Machine-learning estimates, not calculations

Task: estimate the estimated r2SCAN+rVV10 result for Fd-3m LaNi2(100) on Pm-3m ZrRu(100).
Answer: work of separation 3.5 J/m²

Task: estimate the estimated r2SCAN+rVV10 result for Fm-3m SrSe(100)/R-3 Ba2BiSbO6(01-12).
Answer: work of separation 0.7 J/m²

Q: What does estimated r2SCAN+rVV10 give for I4_1/amd WB(001)/P6_3/mmc AuSn(10-10)?
A: The work of separation is 1.8 J/m².

Task: estimate the estimated r2SCAN+rVV10 result for I4/mcm Zr2Ni(211)/R32 Ni3S2(10-11).
Answer: work of separation 3.6 J/m²

Task: estimate the estimated r2SCAN+rVV10 result for Y(0001)/W5Si3-structured Mo5Si3(101) (remark: this method has passed no lab check, and failed one on pairs that react).
Answer: work of separation 3.5 J/m²

Q: What does estimated r2SCAN+rVV10 give for Pnma Ir3Si4(100)/Fm-3m Ag(111)?
A: The work of separation is 2.2 J/m².

Q: What does estimated r2SCAN+rVV10 give for R-3c LaCuO3(10-14)/P4/mbm Ta3B2(110)?
A: The work of separation is 5.8 J/m².

Task: estimate the estimated r2SCAN+rVV10 result for P63mc CuI(10-10) on R3m InSe(0001).
Answer: work of separation 0.2 J/m²